potassium metagallate (Pbca, no. 61), native O interstitial (Oᵢ), growth conditions giving the lowest defect formation energy by ML-r²SCAN with HSE06 band edges (remark: further charges may be stable) => E_form at the VBM (q = -1) 5.06 eV
BaCuSeF (P4/nmm, no. 129), Ni substituting for Cu (Ni_Cu), growth conditions giving the lowest defect formation energy by ML-r²SCAN with HSE06 band edges (remark: further charges may be stable) => E_form at the VBM (q = -1) 2.18 eV
Ra₃W₂O₉ (R3̄c, no. 167), K substituting for Ra (K_Ra), growth conditions giving the lowest defect formation energy by ML-r²SCAN with HSE06 band edges (remark: further charges may be stable) => E_form at the VBM (q = -1) 2.47 eV
SrMgB2O5 (P21/c), N on O's site, in the growth that favours it most by ML-r²SCAN with HSE06 band edges (remark: further charges may be stable) => E_form at the VBM (q = -1) 5.02 eV
Fr₂ScNbHgO₆ (Fmm2, no. 42), native Sc interstitial (Scᵢ), growth conditions giving the lowest defect formation energy by ML-r²SCAN with HSE06 band edges (remark: further charges may be stable) => E_form at the VBM (q = -1) 8.62 eV
Zn₂GaO₂N (Cmc2₁, no. 36), H interstitial (Hᵢ), growth conditions giving the lowest defect formation energy by ML-r²SCAN with HSE06 band edges (remark: further charges may be stable) => E_form at the VBM (q = -1) 5.13 eV
ordered GaSb₀.₂₅As₀.₇₅ (P4̄3m, no. 215), C substituting for As (C_As), growth conditions giving the lowest defect formation energy by ML-r²SCAN+rVV10 with HSE06 band edges (remark: further charges may be stable) => E_form at the VBM (q = -1) 2.08 eV
BaHgSe2 (Pmc21), K on Ba's site, in the growth that favours it most by ML-r²SCAN+rVV10 with HSE06 band edges (remark: further charges may be stable) => E_form at the VBM (q = -1) 0.93 eV
HfV2Si2SnO12 (C2/c), Nd on V's site, in the growth that favours it most by ML-r²SCAN with HSE06 band edges (remark: further charges may be stable) => E_form at the VBM (q = -1) 4.89 eV
ordered Mg₀.₂₅Cd₀.₇₅Te (I4̄2m, no. 121), H interstitial (Hᵢ), growth conditions giving the lowest defect formation energy by ML-r²SCAN+rVV10 with HSE06 band edges (remark: further charges may be stable) => E_form at the VBM (q = -1) 3.25 eV
As₂Se₂S (C2/m, no. 12), P substituting for S (P_S), growth conditions giving the lowest defect formation energy by ML-r²SCAN+rVV10 with HSE06 band edges (remark: further charges may be stable) => E_form at the VBM (q = -1) 1.29 eV
Na₄YTi₃Se₈ (R3̄m, no. 166), Na vacancy (V_Na), growth conditions giving the lowest defect formation energy by ML-r²SCAN with HSE06 band edges (remark: further charges may be stable) => E_form at the VBM (q = -1) 0.80 eV